crystal	symmetry	system	functional	remark	result
orthorhombic BaAs2O6	C222, orthorhombic	O vacancy, under the most favorable growth conditions for the defect	ML-r2SCAN with HSE06 band edges	further charges may be stable	formation energy for EF in the middle of the band gap 1.10 eV
rhombohedral Nb3Mo3SnSi	R3, rhombohedral	-	ML-r2SCAN meta-GGA	-	plasma frequency ωp 2.89 eV
junction between KTaO3 and La0.5Bi0.5ScO3, coherently strained to (001)-oriented KNbO3	-	-	an ML model of a dielectric-dependent hybrid + SOC	this method failed a lab check	conduction band offset Ec(second layer) − Ec(first layer) 1.02 eV
hexagonal CaCr6Si3Ba	P-6m2, hexagonal	-	ML-r2SCAN, quasi-harmonic to first order	-	r2SCAN-calculated average linear thermal expansivity at T = 300 K 13.6 ppm/°C